These calculated values have been blurred a little, so none is exact

At the approximate HSE level, vanadium interstitial migration in rhombohedral YOF (R-3m) (doubly positive, unpaired electrons: 3) (remark: r2SCAN's barrier changed by +0.32 eV from the smaller supercell to the larger, so it may not be converged in the cell's size; In r2SCAN the search met a form with two or more host atoms on other elements' sites, 3.3 eV under the path's top) shows a migration barrier for 3D diffusion of 3.29 eV.
According to approximate r²SCAN, S migration by the interstitial mechanism in GeO2 (P3121) (α-quartz, charge 0) has a migration barrier height along [0 0 1] of 1.04 eV.
According to approximate r²SCAN, Ar migration by the interstitial mechanism in InP (F-43m) (zinc-blende, charge 0) has a migration barrier for 3D diffusion of 0.99 eV.
According to approximate r²SCAN, Sb interstitial migration in tetragonal SrTiO3 (I4/mcm) (triply positive) (remark: At the highest saddle the closed shell isn't the lowest electronic state) has a migration barrier for 3D diffusion of 2.27 eV.
According to approximate HSE, H interstitial migration in wurtzite BeO (P63mc) (singly positive) has a migration energy for two-dimensional diffusion in the (0 0 1) plane of 0.83 eV.
At the approximate r²SCAN level, Ni interstitial migration in 3C-SiC (F-43m) (net charge 0) shows a migration barrier for 3D diffusion of 2.75 eV.
According to approximate r²SCAN, Mo migration by the interstitial mechanism in TiO2 (P42/mnm) (rutile, charge +6) (remark: r2SCAN's barrier changed by +0.97 eV from the smaller supercell to the larger, so it may not be converged in the cell's size) has a migration barrier height along [1 -1 0] of 1.08 eV.
According to approximate HSE, Na interstitial migration in β-Si3N4 (P63/m) (singly positive) has a migration barrier height along [0 0 1] of 0.2 eV.
According to approximate r²SCAN, migration of the Ga_Ru–V_Ru pair in hcp Ru (P63/mmc) has a migration barrier for 3D diffusion of 1.63 eV.
At the approximate HSE level, Ag interstitial migration in zinc blende BN (F-43m) (net charge 0, unpaired electrons: 1) shows a migration barrier for 3D diffusion of 2.45 eV.
At the approximate r²SCAN level, Cl interstitial migration in ordered zinc blende InGaAs2 (P-4m2) (singly negative) (remark: The lowest form's or the saddle's largest moves, in the smaller cell and then in HSE06, add up to over 0.8 Å, so HSE06's value is less sure) shows a migration energy for two-dimensional diffusion in the (0 0 1) plane of 0.91 eV.
At the approximate r²SCAN level, migration of the Ni_Zn–V_Zn pair in wurtzite ZnO (P63mc) (doubly negative, unpaired electrons: 2) shows a migration energy for two-dimensional diffusion in the (0 0 1) plane of 0.45 eV.